Machine-learning estimates, not calculations

| Crystal | Symmetry | Case | Theory | Remark | Result |
|---|---|---|---|---|---|
| 4H-SiC | - | Ga on C's site next to N on C's site | ML-predicted HSE06 | - | binding energy for all-neutral constituents 2.71 eV |
| monoclinic ZrO2 | - | nearest-neighbor pair of a Cl atom at an interstitial site and a C_O substitution | ML-HSE06 | - | association energy for C_O(+6) + Cl_i(0) → C_O–Cl_i(+6) 0.66 eV |
| ZnS | - | Hf atom at an interstitial site in charge state +4, zinc-blende | estimated r2SCAN | - | kinetic barrier to long-range diffusion 1.75 eV |
| wurtzite BeO | - | nearest-neighbor pair of magnesium replacing a beryllium atom and gallium at an oxygen site | ML-estimated HSE06 | shallow levels aren't counted | energy of the +3/+2 transition above the valence band top 2.38 eV |
| 2H-MoS2 | - | nearest-neighbour pair of the Li interstitial and the Mn-on-Mo substitution | ML-HSE06 | shallow levels aren't counted | transition level below conduction band (+1/0) 1.07 eV |
| YOF | R-3m | interstitial Lu atoms in charge state +3, rhombohedral | ML-estimated HSE06 | - | migration energy 2.11 eV |
| β-Si3N4 | - | nearest-neighbour configuration of a single S atom replacing N and C substituting for Si | surrogate HSE06 | - | binding energy (positive if they attract) (C_Si(-1) + S_N(+1) → C_Si–S_N(0)) 3.02 eV |
| fluorite CaF2 | - | Hf on Ca's site next to interstitial Cu | estimated HSE06 | - | neutral binding energy 1.79 eV |
| rutile SnO2 | - | complex of the C-on-O substitution and the As_O substitutional defect at nearest-neighbour separation | ML-predicted HSE06 | - | binding energy in the neutral charge state 2.94 eV |
| GaP | F-43m | Ru interstitial with charge 0, zinc-blende | estimated HSE06 | - | activation energy for migration 0.97 eV |
| monoclinic HfO2 | - | Se_O-Ta_Hf complex | estimated HSE06 | - | binding energy of the +7 complex -1.26 eV |
| zinc-blende SiGe | F-43m | Cu_i-Fe_i complex, an ordered alloy | surrogate HSE06 | - | stabilization energy of the pair in Cu_i(-1) + Fe_i(0) → Cu_i–Fe_i(-1) 0.47 eV |
| tungstenite (WS2) | P63/mmc | F_S-C_i pair | surrogate HSE06 | - | complex binding energy, F_S(0) + C_i(0) → F_S–C_i(0) 1.72 eV |
| germanium | - | interstitial O next to interstitial O | ML-predicted HSE06 | - | binding energy with pair and constituents neutral 0.6 eV |
| wurtzite GaN | P63mc | Hf on Ga's site next to O on N's site | ML-predicted HSE06 | - | defect-pair binding energy for Hf_Ga(+1) + O_N(+1) → Hf_Ga–O_N(+2) -0.52 eV |
| wurtzite AlN | - | Nb_Al-S_N pair | estimated HSE06 | - | binding energy (positive if they attract) (Nb_Al(0) + S_N(0) → Nb_Al–S_N(0)) 1.24 eV |